- Sc2Pt2In (P4_2/mnm, tetragonal): ML-r²SCAN lowest bulk plasmon energy 12.3 eV
- LaPtZr2 (F-43m, cubic): ML-r²SCAN lowest bulk plasmon energy 12.7 eV
- LaMn10Al12Cu (P-6m2, hexagonal): ML-r²SCAN lowest bulk plasmon energy 15.8 eV
- AgIn4Zn (I4/mcm, tetragonal): ML-r²SCAN lowest bulk plasmon energy 10.9 eV
- La6Sc7 (R-3m, rhombohedral): ML-r²SCAN lowest bulk plasmon energy 10.6 eV
- LaYPd17 (R-3m): ML-r²SCAN lowest bulk plasmon energy 7.7 eV
- CaMg6Zr2ZnPd (Pm): ML-r²SCAN lowest bulk plasmon energy 12.1 eV
- Fe2HfAl (R-3m, rhombohedral): ML-r²SCAN lowest bulk plasmon energy 17.8 eV
- Y2Si3Ge2 (C2/m, monoclinic): ML-r²SCAN lowest bulk plasmon energy 16.1 eV
- BaY5Al6 (Cmmm): ML-r²SCAN lowest bulk plasmon energy 12.6 eV
- Ca2Rh4ZnGe3 (P-4m2): ML-r²SCAN lowest bulk plasmon energy 14.7 eV
- Y15Hf2Sn2C4 (C2, monoclinic): ML-r²SCAN lowest bulk plasmon energy 13.6 eV
- Sr2ScPt4Au3 (P-4m2, tetragonal): ML-r²SCAN lowest bulk plasmon energy 10.5 eV
- Sr3Ni4Ge4 (Immm): ML-r²SCAN lowest bulk plasmon energy 13.4 eV
- Ti2VNi (P4/mmm, tetragonal): ML-r²SCAN lowest bulk plasmon energy 14.0 eV
- Ba3LaAl8Co4Ag4 (Imm2): ML-r²SCAN lowest bulk plasmon energy 11.7 eV